{"compound": "amorphous magnesium silicon oxynitride (Mg0.76Si0.24O0.856N0.256)", "method": "ML-HSE06", "remark": "a learned potential made the glass", "predicted E_gap (incl. tail states) [eV]": 3.69}
{"compound": "amorphous silicon magnesium tantalum oxynitride (Si0.68Mg0.16Ta0.16O1.104N0.544)", "method": "ML-r2SCAN", "remark": "a learned potential made the glass", "predicted E_gap (incl. tail states) [eV]": 2.67}
{"compound": "amorphous silicon strontium oxynitride (Si0.65Sr0.35O0.842N0.538)", "method": "ML-HSE06", "remark": "a learned potential made the glass", "predicted E_gap (incl. tail states) [eV]": 4.07}
{"compound": "amorphous S22Se78", "method": "ML-r²SCAN+D3", "remark": "a learned potential made the glass", "predicted band gap excluding tail states [eV]": 1.77}
{"compound": "amorphous La0.48Si0.33Y0.1Al0.09O1.66", "method": "ML-r2SCAN", "remark": "a learned potential made the glass", "predicted E_gap (incl. tail states) [eV]": 4.44}
{"compound": "amorphous silicon magnesium yttrium oxynitride (Si0.42Mg0.4Y0.18O0.803N0.471)", "method": "ML-HSE06", "remark": "a learned potential made the glass", "predicted E_gap (incl. tail states) [eV]": 4.05}
{"compound": "amorphous As76Al24 oxynitride with 24% N", "method": "ML-r2SCAN", "remark": "a learned potential made the glass", "predicted E_gap (incl. tail states) [eV]": 2.73}
{"compound": "amorphous Al0.42Si0.41Sc0.17O1.71", "method": "ML-HSE06", "remark": "a learned potential made the glass", "predicted E_gap (incl. tail states) [eV]": 5.58}